Output of a DFT surrogate for real and hypothetical materials (not calculations)

When Sc2Pt2B3Al in Cm is calculated with ML-r2SCAN, the r.m.s. Fermi speed is 4.47 ×10⁵ m/s. When Ba₄Pu₃Sn₈Pd₃Pt₂ in No. 166 is calculated with ML-r2SCAN, the r.m.s. Fermi speed is 2.03 ×10⁵ m/s. When Ba₂IrPtIn₄ in No. 38 is calculated with ML-r2SCAN, the r.m.s. Fermi speed is 5.49 ×10⁵ m/s. When Ti₄Sn₂C in No. 139 is calculated with ML-r2SCAN, the r.m.s. Fermi speed is 2.14 ×10⁵ m/s. When Ti2IrSn in I4/mmm is calculated with ML-r2SCAN, the r.m.s. Fermi speed is 3.20 ×10⁵ m/s. When MnCu₂Au₂ in No. 12 is calculated with ML-r2SCAN, the r.m.s. Fermi speed is 8.9 ×10⁵ m/s. When Mg₂Pd₅Ga in No. 55 is calculated with ML-r2SCAN, the r.m.s. Fermi speed is 7.05 ×10⁵ m/s. When Hf₇Th₃Ga₁₄Pt₁₂ in No. 46 is calculated with ML-r2SCAN, the r.m.s. Fermi speed is 3.63 ×10⁵ m/s. When Li3Tl2Ir3Pd16 in Amm2 is calculated with ML-r2SCAN, the r.m.s. Fermi speed is 2.73 ×10⁵ m/s. We ran ML-r2SCAN on Hf₈AsPC₃S₃ in No. 164 and found that its r.m.s. Fermi speed is 5.01 ×10⁵ m/s. When NiSb₄S₈ in No. 194 is calculated with ML-r2SCAN, the r.m.s. Fermi speed is 2.41 ×10⁵ m/s. When Ca8Nb3Al12Ag26 in C2/m is calculated with ML-r2SCAN, the r.m.s. Fermi speed is 3.46 ×10⁵ m/s. When AgZn11In in C2/m is calculated with ML-r2SCAN, the r.m.s. Fermi speed is 10.1 ×10⁵ m/s. We ran ML-r2SCAN on Sc2Ni2Ir2Si3 in I-4m2 and found that its r.m.s. Fermi speed is 3.24 ×10⁵ m/s. When RuRh₃Be₁₆Al₄ in No. 164 is calculated with ML-r2SCAN, the r.m.s. Fermi speed is 5.45 ×10⁵ m/s. We ran ML-r2SCAN on La₅AuAl₄ in No. 166 and found that its r.m.s. Fermi speed is 3.42 ×10⁵ m/s. When MnCu14Rh in Amm2 is calculated with ML-r2SCAN, the r.m.s. Fermi speed is 5.30 ×10⁵ m/s. We ran ML-r²SCAN+rVV10 on Y₃Sr₃RuBi₂ in No. 189 and found that its r.m.s. Fermi speed is 2.74 ×10⁵ m/s. We ran ML-r2SCAN on Sc₂MgCo₅Si₂ in No. 127 and found that its r.m.s. Fermi speed is 2.98 ×10⁵ m/s. We ran ML-r2SCAN on Ca₆RhSr₂ in No. 14 and found that its r.m.s. Fermi speed is 3.19 ×10⁵ m/s. When Ag₄ZrIn₃ in No. 123 is calculated with ML-r2SCAN, the r.m.s. Fermi speed is 7.19 ×10⁵ m/s. We ran ML-r2SCAN on SrAu₄Al₂ in No. 139 and found that its r.m.s. Fermi speed is 8.3 ×10⁵ m/s. When SrLaPt4 in F-43m is calculated with ML-r2SCAN, the r.m.s. Fermi speed is 4.19 ×10⁵ m/s. When Ag3Zn7In2 in P2/m is calculated with ML-r2SCAN, the r.m.s. Fermi speed is 10.5 ×10⁵ m/s.